Machine-learning estimates, not calculations

Calculations on C at a site normally held by O and Fe at an interstitial site side by side in monoclinic HfO2 (P21/c) with estimated HSE06 (remark: shallow levels aren't counted) yield a transition level above valence band (+8/+6) of 1.41 eV.